Estimated by a model fitted to DFT

| Compound | Functional | Remark | Work of separation W_sep [J/m2] |
|---|---|---|---|
| Fd-3m MgSc2S4(100) on Fm-3m MgS(100) | ML-r2SCAN+rVV10 | - | 0.65 |
| ScNi₂(100) [Fd3̄m] on a NaMgF₃(101) [Pnma] substrate | ML-r2SCAN+rVV10 | this method failed a lab check: work of separation | 1.09 |
| YGe(001) [Cmcm] on an AlInN₂(010) [Pmc2₁] [wurtzite (10-10)] substrate | ML-r2SCAN+rVV10 | this method failed a lab check: work of separation | 2.7 |
| Lu(101̄0) [P6₃/mmc] on an IrO₂(101) [P4₂/mnm] substrate | ML-r2SCAN+rVV10 | - | 6.13 |
| ZrW₂(100) [Fd3̄m] on a LaCu₂(101̄1) [P6/mmm] substrate | ML-r2SCAN+rVV10 | - | 3.44 |
| CaSnF₆(011̄2) [R3̄] on a SrZnO₂(001) [Pnma] substrate | ML-r2SCAN+rVV10 | - | 1.35 |
| Y₄C₅(100) [Pbam] on a SrS₂(100) [I4/mcm] substrate | ML-r2SCAN+rVV10 | this method failed a lab check: work of separation | 1.91 |
| TiSi₂(001) [Fddd] on a NiMnSb(111) [F4̄3m] substrate | ML-r2SCAN+rVV10 | - | 3.01 |